Estimates for ideal, clean interfaces

Task: estimate the ML-r²SCAN+rVV10 result for cubic YMg (110) on hexagonal Pt2B (10-10).
Answer: work of separation (WoS) 3.83 J/m²

Task: estimate the ML-r²SCAN+rVV10 result for cubic Cu3Au (110) on orthorhombic Ba2ZnBi2 (110) (remark: this method failed a lab check: work of separation).
Answer: work of separation (WoS) 1.28 J/m²

Task: estimate the ML-r²SCAN+rVV10 result for cubic AuZn (100) on cubic NbC (100).
Answer: work of separation (WoS) 2.79 J/m²

Task: estimate the ML-r²SCAN+rVV10 result for anti-ThCr2Si2-type La2BiO2 (101) on trigonal SrZn2P2 (0001) (remark: this method failed a lab check: work of separation).
Answer: work of separation (WoS) 0.93 J/m²

Q: What does ML-r²SCAN+rVV10 give for cubic ScPt3 (110) on orthorhombic NiSi (001)?
A: The work of separation (WoS) is 4.19 J/m².

Task: estimate the ML-r²SCAN+rVV10 result for Pm-3m FeCo(110) on I41/a BaMoO4(001) (remark: this method failed a lab check: work of separation).
Answer: work of separation (WoS) 1.2 J/m²

Q: What does ML-r²SCAN+rVV10 give for Fm-3m Au(100) on P213 ZrOS(100) (remark: this method failed a lab check: work of separation)?
A: The work of separation (WoS) is 1.45 J/m².

Q: What does ML-r²SCAN+rVV10 give for Pm-3m YAg(100) on Fm-3m Cu(111)?
A: The work of separation (WoS) is 2.96 J/m².